Surrogate-model predictions

| formula | method | remark | work of separation [J/m²] |
|---|---|---|---|
| cubic Nb3Pt(111)/cubic ZnS(111)A stack | estimated r²SCAN+rVV10 | this method failed a lab check: work of separation | 2.8 |
| Pmn21 TaIrTe4(001) on P42/nmc ZrO2(101) | estimated r²SCAN+rVV10 | this method failed a lab check: work of separation | 0.4 |
| Pm-3m VTc(100) on I4/mcm CuAl2(101) | estimated r²SCAN+rVV10 | - | 4.5 |
| monoclinic MoO2(10-1)/D8m W5Si3(101) stack | estimated r²SCAN+rVV10 | - | 2.7 |
| Pm-3m SrMg(100) on F-43m VFeSb(100) | estimated r²SCAN+rVV10 | this method failed a lab check: work of separation | 2.2 |
| hexagonal Hf5Si3(10-11)/orthorhombic Pd2B(110) stack | estimated r²SCAN+rVV10 | - | 3.7 |
| tetragonal Pt2Si(100)/orthorhombic Ba2ZnAs2(110) stack | estimated r²SCAN+rVV10 | this method failed a lab check: work of separation | 1.5 |
| fcc Cu(110)/rhombohedral BaTiO3(11-20) stack | estimated r²SCAN+rVV10 | this method failed a lab check: work of separation | 1 |
| B1 HoS(100)/kesterite-type Cu2ZnSnS4(100) stack | estimated r²SCAN+rVV10 | this method failed a lab check: work of separation | 1.3 |
| tetragonal CoPt(100)/cubic perovskite RbGeI3(110) stack | estimated r²SCAN+rVV10 | this method failed a lab check: work of separation | 1.6 |
| P4/mmm CoPt(101) on Cmcm SnSe(010) | estimated r²SCAN+rVV10 | this method failed a lab check: work of separation | 1.4 |
| cubic InAs(100)/cubic RbF(100) stack | estimated r²SCAN+rVV10 | - | 0.4 |
| monoclinic MoTe2(001)/cubic LaPb3(111) stack | estimated r²SCAN+rVV10 | - | 0.6 |
| tetragonal CrO2(100)/tetragonal AgInS2(101) stack | estimated r²SCAN+rVV10 | this method failed a lab check: work of separation | 0.9 |
| tetragonal AgGaS2(101)/cubic GeTe(100) stack | estimated r²SCAN+rVV10 | - | 0.5 |
| cubic V3Sn(111)/cubic La(111) stack | estimated r²SCAN+rVV10 | - | 2.8 |
| orthorhombic HfSi(210)/zinc-blende BN(100) stack | estimated r²SCAN+rVV10 | this method failed a lab check: work of separation | 2.3 |
| rhombohedral Bi(0001)/cubic ScAl3(110) stack | estimated r²SCAN+rVV10 | - | 1.2 |
| face-centered cubic Rh(100)/tetragonal ZnF2(100) stack | estimated r²SCAN+rVV10 | this method failed a lab check: work of separation | 0.8 |
| Cu(111) on TiB(101) (FeB structure) | estimated r²SCAN+rVV10 | this method has passed no lab check, and failed one on pairs that react | 3.1 |
| cubic RhSi(110)/β-Ta2N(0001) stack | estimated r²SCAN+rVV10 | - | 4.5 |
| hexagonal Cr2AlC(0001)/cubic pyrochlore Ca2Nb2O7(110) stack | estimated r²SCAN+rVV10 | this method failed a lab check: work of separation | 1.2 |
| Fm-3m PbSe(111) on R-3m Al4C3(0001) | estimated r²SCAN+rVV10 | - | 0.4 |
| orthorhombic perovskite NaMgF3(001)/rhombohedral LiTaO3(11-20) stack | estimated r²SCAN+rVV10 | - | 2.2 |